Learned estimates of DFT results

InGaAs2 (space group P-4m2), (112) surface / an ML model of the study of adsorption in HSE06 (starting from r2SCAN's structures) / E$_{ads}$(H) from HSE06: 0.6 eV
ZnO/Mg0.25Cd0.0625Zn0.6875O on Cd0.125Zn0.875O(0001) / ML-HSE06 + SOC (remark: this method failed a lab check) / barrier height for holes going from ZnO to Mg$_{0.25}$Cd$_{0.0625}$Zn$_{0.6875}$O: 0.2 eV
CaSr$_{2}$OF$_{4}$ (space group No. 115) / ML-r2SCAN / high-frequency dielectric constant ε$_{∞}$: 2.4
BiDySe$_{3}$ (space group No. 160) / ML-r2SCAN+rVV10 / modulus of rigidity (G): 21 GPa
CuLiSe$_{2}$ (space group No. 58) / ML-r2SCAN+rVV10 / bulk modulus B$_{0}$: 43 GPa
lanthanum scandate/LaGa$_{x}$Sc$_{1-x}$O$_{3}$ (x = 0.25) heterojunction on LaScO$_{3}$(001) / an ML model of a dielectric-dependent hybrid + SOC (remark: this method failed a lab check) / barrier height for electrons going from LaScO$_{3}$ to LaGa$_{0.25}$Sc$_{0.75}$O$_{3}$: 0.2 eV
RhRu$_{3}$Cu$_{8}$Al$_{12}$Hf$_{12}$ (space group No. 156) / ML-r2SCAN / bulk modulus B$_{0}$: 147 GPa
GaMn$_{4}$NiSe$_{8}$ (space group No. 216) / ML-r2SCAN / bulk modulus B$_{0}$: 66 GPa